Q: What does ML-r²SCAN give for Zr5CSb3 (space group P6_3/mcm, No. 193)?
A: The free-carrier plasma frequency is 2.34 eV.

Q: What does ML-r²SCAN give for MgVSn6BRu6 (space group I-42m, No. 121)?
A: The free-carrier plasma frequency is 1.29 eV.

Task: estimate the ML-r²SCAN result for Sc5Ge3N (space group P63/mcm).
Answer: free-carrier plasma frequency 1.36 eV

Task: estimate the ML-r²SCAN result for Ti8Ga4CN3 (space group P-3m1).
Answer: unscreened plasma frequency ωp from the r²SCAN functional 3.06 eV

Q: What does ML-r²SCAN give for CuZr2 (space group I4/mmm)?
A: The free-carrier plasma frequency is 3.70 eV.

Task: estimate the ML-r²SCAN result for SiPd8Ga4 (space group I4/mmm, No. 139).
Answer: free-carrier plasma frequency 4.82 eV

Task: estimate the ML-r²SCAN result for CaMnIrSi2 (space group P-1, No. 2).
Answer: free-carrier plasma frequency 1.97 eV

Q: What does ML-r²SCAN give for In5Ga2Al5 (space group C2/m, No. 12)?
A: The free-carrier plasma frequency is 7.84 eV.

Task: estimate the ML-r²SCAN result for ScMnTi (space group Imma, No. 74).
Answer: free-carrier plasma frequency 2.74 eV

Q: What does ML-r2SCAN+rVV10 give for La4SiTe3 (space group I4/mmm)?
A: The free-carrier plasma frequency is 3.48 eV.

Task: estimate the ML-r²SCAN result for TiNb2SiB2W2 (space group P1, No. 1).
Answer: free-carrier plasma frequency 2.89 eV

Q: What does ML-r²SCAN give for La2CrCo3Ni6Pt2 (space group C2/m, No. 12)?
A: The free-carrier plasma frequency is 2.45 eV.

Task: estimate the ML-r²SCAN result for Sc3NbMn8 (space group P1).
Answer: free-carrier plasma frequency 1.30 eV

Q: What does ML-r2SCAN+rVV10 give for BaAlBi2 (space group Cmcm)?
A: The free-carrier plasma frequency is 4.34 eV.

Q: What does ML-r²SCAN give for Mg3Ga3Sb2Au9 (space group P4/mmm, No. 123)?
A: The free-carrier plasma frequency is 6.21 eV.

Q: What does ML-r²SCAN give for PrPd2Ga2 (space group P4/nmm, No. 129)?
A: The free-carrier plasma frequency is 4.57 eV.

Q: What does ML-r2SCAN, from the Fermi surface give for YThPt2Au2 (space group Pmma, No. 51)?
A: The average unscreened plasma frequency is 3.90 eV.

Task: estimate the ML-r²SCAN result for SrLaNiSn4Rh5 (space group C2/m).
Answer: free-carrier plasma frequency 2.86 eV

Task: estimate the ML-r²SCAN result for HfPd2Zn (space group Fm-3m, No. 225).
Answer: free-carrier plasma frequency 5.88 eV

Task: estimate the ML-r²SCAN result for Sr2Pt3Al4Ge (space group P-4m2).
Answer: free-carrier plasma frequency 4.49 eV

Task: estimate the ML-r²SCAN result for Ba3Pt2Al3 (space group Cmcm).
Answer: free-carrier plasma frequency 2.73 eV

Task: estimate the ML-r²SCAN result for Ni2SrSe3 (space group P-3m1).
Answer: free-carrier plasma frequency 1.23 eV

Task: estimate the ML-r²SCAN result for Hf2Pd2In (space group P4/mbm, No. 127).
Answer: free-carrier plasma frequency 3.85 eV

Task: estimate the ML-r²SCAN result for Ti6RhAl2 (space group P-62m, No. 189).
Answer: free-carrier plasma frequency 2.41 eV